# Values estimated by a neural network for materials that may not exist

[ML-r2SCAN+U] LaSc7Sn4O16 (I4/m), at a temperature of 300 K: κ_lat without phonon-isotope scattering = 3.4 W/(m·K)
[ML-r2SCAN+U] MgCrP2O7 (P-1), at a temperature of 300 K: κ_lat without phonon-isotope scattering = 4.7 W/(m·K)